# Neural-network predictions for materials that may not exist

ML-DFT-r2SCAN predicts that triclinic Ga₇Nb₈BO₃₂ (P1) has a hole effective mass m_h* of 6.8 m₀.